Neural-network predictions for known or invented materials:

ML-DFT-r2SCAN predicts that monoclinic Zn₂Sn₂As₃P (#5) has a highest longitudinal piezoelectric charge constant d of 0.9 pC/N.